| Formula | Space group | Theory | Remark | top zone-centre optical mode [cm⁻¹] |
|---|---|---|---|---|
| Au$_{3}$Pd$_{4}$Sn | P31m, trigonal | ML-r2SCAN meta-GGA | without LO-TO splitting | 192 |
| NiO$_{8}$P$_{2}$Sn | C2/m, monoclinic | ML-r2SCAN meta-GGA | without LO-TO splitting | 1207 |